Approximate values: calculated results with some random noise added.

The value we adopt for the approximate DFT (r2SCAN) interfacial segregation energy relative to bulk In₀.₂₅Ga₀.₇₅As of carbon occupying the arsenic site at the boundary between the In₀.₂₅Ga₀.₇₅As layer and the underlying GaAs(001) (incorporated dose: 1.56x10^14 at/cm2) is about 0.02 eV.
In approximate DFT (r2SCAN), the valence band discontinuity ΔEv (positive if higher in Si₀.₇₅Ge₀.₂₅) associated with the Si₀.₇₅Ge₀.₂₅/Si(110) interface (remark: the alloy is an ordered stand-in) is 0.1 eV.
Our approximate hybrid DFT (HSE06) estimate of the complex binding energy for neutral defects (energy cost of separating the pair) for O on P's site next to a vacancy of Ga in zinc-blende GaP (F-43m) (remark: v_Ga can rearrange into a lower defect) is 2.6 eV.
Approximate DFT (r2SCAN) work of separation W_sep without relaxation for NbY on amorphous SiO2 (remark: a learned potential made the glass): about 3.08 J/m².
The ε(0/2-) − Ev that approximate hybrid DFT (HSE06) assigns to C on Si's site next to interstitial F in alpha-quartz SiO2 (P3221) (remark: C_Si–F_i(0) can rearrange into a lower defect; C_Si–F_i can rearrange into a lower defect) is about 5.71 eV.
Approximate r2SCAN+rVV10 with HSE06 band edges predicts the n-SBH for ML HfS₂/Ru(101̄1) (remark: this method failed a lab check: a barrier's change between two contacts, against spectra) to be 0.14 eV.
In the case of the TaN(101̄0) [P6̄2m]/Fe₂O₃(0001) [R3̄c] contact (remark: this method failed a lab check: a barrier's change between two metals on one substrate), the n-SBH from approximate r2SCAN+rVV10 with HSE06 band edges is about 0.80 eV.
Using approximate DFT (r2SCAN), we find that the upper-bound migration barrier for 3D percolation for Tiᵢ migration in beryllium oxide (P6₃mc, wurtzite, 2+ charge state, unpaired electrons: 2) is about 2.0 eV.
What does approximate DFT (r2SCAN) give for the grain boundary segregation energy for the lowest-energy site of Li dissolved in Ti at 550 K? -0.3 eV.
The approximate hybrid DFT (HSE06) data give the highest transition-state energy among solute hops for Se migration by the vacancy mechanism in InP (F-43m, zinc-blende, on P's site, paired with a vacancy of P, charge 0) as about 2.23 eV.
System: AlN(0001) covered by MgAu (remark: this method failed its lab check); functional: approximate r2SCAN with HSE06 band edges; n-SBH: about 2.5 eV.
According to approximate r2SCAN+rVV10 with HSE06 band edges, the p-SBH for the Mo₃Ga(100) [Pm3̄n]/Ca₃VN₃(100) [Cmcm] contact (remark: this method failed a lab check: a barrier's change between two metals on one substrate) equals about 0.79 eV.
The ε(0/-) − Ev obtained with approximate PBE0 for a complex of a missing oxygen atom and boron replacing silicon in low quartz (silica) is 5.5 eV.
